Machine-learning estimates, not calculations

We ran estimated r2SCAN on Ga in interstitial configuration in charge state +3 in CaF2 [Fm-3m] (fluorite-type) and found that its rate-limiting migration barrier is 1.88 eV.
When tungsten migration by the interstitial mechanism in GaAs [F-43m] (zinc-blende, charge 0) is calculated with estimated HSE06, the migration enthalpy is 1.31 eV.
We ran surrogate HSE06 on Sc on interstitial sites with charge +1 in SiC [F-43m] (3C) and found that its activation energy for migration is 1.95 eV.
When mobile interstitial As [+1] in ZrO2 [P42/nmc] (tetragonal) is calculated with surrogate HSE06, the migration barrier is 1.37 eV.